{"formula": "amorphous Nb53Si47 oxide", "xc": "ML-r2SCAN with HSE06's shift", "remark": "a learned potential made the glass; this method failed a lab check", "estimated E_g (Tauc) [eV]": 4.52}
{"formula": "amorphous Ga9Zn7Te84", "xc": "ML-r2SCAN with HSE06's shift", "remark": "a learned potential made the glass; this method failed a lab check", "estimated E_g (Tauc) [eV]": 0.62}
{"formula": "amorphous La46Sb10Te44", "xc": "ML-r2SCAN with HSE06's shift", "remark": "a learned potential made the glass; this method failed a lab check", "estimated E_g (Tauc) [eV]": 1.88}
{"formula": "amorphous 66.7Ga2O3·18.3WO3·15SiO2", "xc": "ML-r2SCAN with HSE06's shift", "remark": "a learned potential made the glass; this method failed a lab check", "estimated E_g (Tauc) [eV]": 4.19}